Estimated by a model fitted to DFT

Crystal  Space group  Case  Functional  Migration barrier [eV]
rhombohedral AlLaO3  -  Ca_{i} migration, charge state +2  estimated hybrid DFT (HSE06)  1.34
SiC  F-43m  Fe migration by the vacancy mechanism, 3C, on C's site, paired with a vacancy of C, charge -2  estimated DFT (r2SCAN)  4.9
ZnO  P63mc  Fe migration by the interstitial mechanism, wurtzite, charge +2  ML-estimated DFT (r2SCAN)  0.77
GaP  F-43m  Lu migration by the vacancy mechanism, zinc-blende, on Ga's site, paired with a vacancy of Ga, charge -3  ML-estimated DFT (r2SCAN)  2.32
TeZn  -  Sn_{i} migration, charge state +4  ML-DFT (r2SCAN)  1.52
YF3  Pnma  W migration by the interstitial mechanism, orthorhombic, charge +3  estimated DFT (r2SCAN)  2.01
bulk 2H-Se2W  -  P_{i} migration, charge state +1  ML-DFT (r2SCAN)  1
bixbyite In2O3  -  molybdenum–vacancy pair moving on the indium sublattice, charge state 0  ML-predicted DFT (r2SCAN)  3.16
corundum Al2O3  -  As_{i} migration, charge state 0  estimated hybrid DFT (HSE06)  1.56
tetragonal O3SrTi  -  P_{i} migration, charge state +3  estimated hybrid DFT (HSE06)  1.23
rhombohedral FOY  -  lutetium–vacancy pair moving on the yttrium sublattice, charge state -3  estimated hybrid DFT (HSE06)  3.13
fluorite-type CaF2  -  Au_{i} migration, charge state -1  ML-predicted DFT (r2SCAN)  1.03
anatase O2Ti  -  Ba_{i} migration, charge state +2  ML-estimated DFT (r2SCAN)  1.09
ordered zinc-blende As2GaIn  -  silicon–vacancy pair moving on the arsenic sublattice, charge state 0  ML-DFT (r2SCAN)  2.31
diamond-cubic C  -  S_{i} migration, charge state +1  estimated DFT (r2SCAN)  2.29
zircon-type HfO4Si  -  carbon–vacancy pair moving on the oxygen sublattice, charge state +2  estimated DFT (r2SCAN)  2.1